Throughout this document, values are a machine-learned model's estimates of what the named functional would produce, not calculations or measurements. Some random noise has been added.

Going by surrogate r2SCAN, the relaxed work of adhesion for an overlayer of Ti(0001) on Ga-ended Ti2GaC(0001) (211 MAX structure) with S impurities at 1.2e15 cm⁻² at the buried interface (remark: not checked against measurements) should be about 1.2 J/m².
In this work, the pair binding strength (energy by which the neutral pair lies below its separate neutral constituents) for N at an interstitial site next to Mn at an interstitial site in SiGe, ordered as zinc blende (the real alloy is random) at the surrogate HSE06 level is about 1.7 eV.
Q: What is the surrogate r2SCAN relaxed interfacial work of separation for Al3Sc(111) on B-ended HfB2(0001) (aluminium diboride structure) with F at a dose of 1.4e15 cm^-2 between them (remark: not checked against measurements)? A: about 1.53 J/m2.
For the binding energy (cost of moving the two defects far apart, all species neutral) of a vacant O site adjacent to Ag occupying one Hf site in polar orthorhombic HfO2, surrogate HSE06 yields 6.46 eV.
Entry for P on the O sublattice as a nearest neighbour of substitutional Li on the La site in rhombohedral LaAlO3 (remark: all defects neutral): surrogate HSE06 defect-defect binding energy = 3.2 eV.
Surrogate HSE06 puts the binding energy (drop in energy from two distant neutral defects to one neutral pair) for a pair of adjacent defects in Hf0.5Zr0.5O2 in hafnia's polar orthorhombic form, with Hf and Zr in alternate (001) planes comprising the Ag-on-Hf substitution and a vacant O site at 6.2 eV.
In the case of an extra W atom between lattice sites bound to the vacancy-centred Ge3V cluster in silicon, the incremental binding energy (separate cluster and interstitial minus the combined complex, all neutral) from surrogate HSE06 is about 3.0 eV.
With the surrogate r2SCAN functional, the interfacial work of separation (both surfaces relaxed, impurity retained by the one that binds it more strongly) for the RuAl(110)/Si3N4(10-10) (β-silicon nitride structure) interface with N at 0.22 monolayer coverage (remark: not checked against measurements) works out to about 2.0 J/m2.
In this work, the work of separation (relaxed separated slabs minus the joined interface, per unit area, with the impurity on its preferred side) for the Fe(110)-on-delafossite-type PdCoO2(01-12) interface carrying a sheet density of 3.5e14 Cl atoms per cm² (remark: this method has passed no lab check, and failed one on pairs that react) at the surrogate r2SCAN+rVV10 level is 1.1 J/m2.
The surrogate HSE06 number for the binding energy (neutral pair relative to its separate neutral parts, positive if bound) of a complex of Au at a site normally held by Ge and interstitial Hf at nearest-neighbour separation in SiGe (F-43m) is about 1.96 eV.
